Estimated by a model fitted to DFT

At the ML-estimated r2SCAN+rVV10 level, rhombohedral InF₃ (10-11) covered by TiSi₂ (021) (Cmcm) (remark: this method failed a lab check: work of separation) shows a work of separation per unit area of 1.41 J m⁻².
According to ML-estimated r2SCAN+rVV10, monoclinic In₂Ge₂O₇ (010) covered by tetragonal CuGaS₂ (101) has a work of separation per unit area of 0.8 J m⁻².